These calculated values have been blurred a little, so none is exact.

Question: For the (Na_Mg–H_i) defect complex in MgO, what is the binding energy of the complex (> 0 is attractive) for neutral defects in approximate HSE06? Answer: about 5.7 eV.
Turning to O on S's site next to Re on W's site in 2H-WS2 (P63/mmc) (remark: the donor level of Re_W is probably too deep), the approximate HSE06 binding energy of the complex (> 0 is attractive) for neutral defects amounts to about -0.83 eV.
The binding energy of the complex (> 0 is attractive) for neutral defects obtained with approximate HSE06 for Hf on Si's site next to N on O's site in alpha-quartz SiO2 (P3221) is -0.27 eV.
Result for the (Be_Ga–V_Ga) defect complex in GaN (remark: Be_Ga–v_Ga(0) can rearrange into a lower defect; Be_Ga–v_Ga can rearrange into a lower defect), approximate HSE06 level, binding energy of the complex (> 0 is attractive) for neutral defects: 1.1 eV.
Note on the (Sc_Ga–Sc_Ga) defect complex in GaN: binding energy of the complex (> 0 is attractive) for neutral defects with approximate HSE06 is about 0.18 eV.
